# Output of a DFT surrogate (not first-principles results)

Within ML-r²SCAN+rVV10, Fr2AgYBr6 (space group Fm-3m) is found to have an electron band mass of 0.45 m0. Within ML-r2SCAN, Mg2Al4Si5O18 (space group Cccm) is found to have an electron band mass of 0.51 m0. YAsO$_{4}$ (space group Pbcm, No. 57) was studied in ML-r2SCAN, where its electron band mass equals 0.52 m0. V$_{2}$Ag$_{2}$Po$_{3}$S$_{3}$ (space group P$\bar{4}$2m, No. 111) was studied in ML-HSE06 with spin–orbit coupling, where its electron band mass equals 1.68 m0. RbYbP$_{4}$O$_{12}$ (space group P2$_{1}$/c, No. 14) was studied in ML-r2SCAN, where its electron band mass equals 48 m0. Within ML-r2SCAN, ZnOs$_{2}$O$_{6}$ (space group P4$_{2}$/mnm, No. 136) is found to have an electron band mass of 1.49 m0. Within ML-r2SCAN, TlPr$_{3}$O$_{6}$ (space group Cmc2$_{1}$, No. 36) is found to have an electron band mass of 0.56 m0. LaH$_{2}$Br$_{5}$ (space group P1, No. 1) was studied in ML-r²SCAN+rVV10, where its electron band mass equals 13.5 m0. Within ML-r2SCAN, Al7B3Mo4N14 (space group P-1) is found to have an electron band mass of 1.21 m0. Within ML-r²SCAN+rVV10, RbBiPo$_{2}$ (space group R$\bar{3}$m, No. 166) is found to have an electron band mass of 0.118 m0. Within ML-r2SCAN, La$_{6}$SeS$_{12}$ (space group R$\bar{3}$, No. 148) is found to have an electron band mass of 1.74 m0. K$_{2}$BC$_{3}$N$_{3}$ (space group Fdd2, No. 43) was studied in ML-r2SCAN, where its electron band mass equals 2.71 m0. La2CuScS5 (space group Cmc21) was studied in ML-r2SCAN, where its electron band mass equals 0.65 m0. CuMgZnAlSe4 (space group I-4) was studied in ML-r2SCAN, where its electron band mass equals 0.179 m0. CsInAg$_{4}$S$_{4}$ (space group Cmm2, No. 35) was studied in ML-r2SCAN, where its electron band mass equals 0.245 m0. Within ML-r2SCAN, KNa$_{2}$P$_{9}$C$_{3}$O$_{6}$ (space group P2$_{1}$2$_{1}$2$_{1}$, No. 19) is found to have an electron band mass of 4.1 m0. Within ML-r2SCAN, CsAlF4 (space group I41/a) is found to have an electron band mass of 0.52 m0. Within ML-r²SCAN+rVV10, Sc$_{2}$Sn$_{3}$Te$_{6}$ (space group C2/m, No. 12) is found to have an electron band mass of 0.53 m0. Within ML-r²SCAN+U, CH2CoO3 (space group R-3) is found to have an electron band mass of 22.6 m0. Within ML-r²SCAN+rVV10, RbReICl3 (space group Ama2) is found to have an electron band mass of 15.5 m0. Within ML-r²SCAN+rVV10, Zn$_{3}$Zr$_{2}$O$_{7}$ (space group Cmc2$_{1}$, No. 36) is found to have an electron band mass of 0.50 m0. AgScH3F (space group Cmcm) was studied in ML-r2SCAN, where its electron band mass equals 0.83 m0. Within ML-r2SCAN, RuOs$_{3}$P$_{8}$ (space group P2/m, No. 10) is found to have an electron band mass of 0.88 m0. Within ML-r2SCAN, C$_{18}$H$_{17}$ClO$_{2}$S (space group P$\bar{1}$, No. 2) is found to have an electron band mass of 7.9 m0. MgTlGa$_{2}$CuGeTe$_{5}$ (space group P$\bar{1}$, No. 2) was studied in ML-r2SCAN, where its electron band mass equals 0.34 m0. KLiAl$_{2}$Te$_{4}$ (space group I$\bar{4}$, No. 82) was studied in ML-r²SCAN+rVV10, where its electron band mass equals 0.46 m0. Within ML-r2SCAN, LaSb$_{7}$Ti$_{6}$O$_{24}$ (space group P1, No. 1) is found to have an electron band mass of 4.9 m0. Within ML-r2SCAN, HgCd2S3 (space group Imm2) is found to have an electron band mass of 0.110 m0. Cu$_{3}$ZnBeO$_{5}$ (space group Cm, No. 8) was studied in ML-r²SCAN+U, where its electron band mass equals 3.2 m0. Within ML-r²SCAN+rVV10, Sn$_{28}$H$_{40}$O$_{2}$ (space group P$\bar{1}$, No. 2) is found to have an electron band mass of 0.60 m0. Within ML-r2SCAN, Sr2AuSb (space group Fm-3m) is found to have an electron band mass of 0.173 m0. perovskite HoGaO$_{3}$ was studied in ML-r2SCAN, where its electron band mass equals 0.40 m0.